These calculated values have been blurred a little, so none is exact

{"compound": "diamond cubic silicon", "space_group": "Fd-3m", "system": "palladium–hydrogen complex (Pd_Si–H_i)", "method": "approximate HSE06", "complex binding energy (> 0 is attractive) for Pd_Si^× + H_i′ → (Pd_Si–H_i)′ [eV]": 1.47}